Surrogate-model predictions

| crystal | case | method | remark | result |
|---|---|---|---|---|
| α-GaN | Ca–W complex (Ca_Ga–W_Ga) | surrogate HSE06 | shallow levels aren't counted | (2+/+) level relative to the valence band maximum 1.71 eV |
| monoclinic HfO₂ | Cu–N complex (Cuᵢ–Nᵢ) | surrogate HSE06 | - | binding energy Eb (Cuᵢ²⁺ + Nᵢ³⁺ ⇌ (Cuᵢ–Nᵢ)⁵⁺, positive = bound) -0.95 eV |
| monoclinic ZrO₂ | La–Mn complex (La_Zr–Mn_Zr) | surrogate HSE06 | - | binding energy Eb (Fermi level at the host's own trapped hole's level, positive = bound) 0.22 eV |
| α-Al₂O₃ | Cl–Cr complex (Clᵢ–Crᵢ) | ML-HSE06 | - | binding energy Eb (Clᵢ⁰ + Crᵢ²⁺ ⇌ (Clᵢ–Crᵢ)²⁺, positive = bound) 0.85 eV |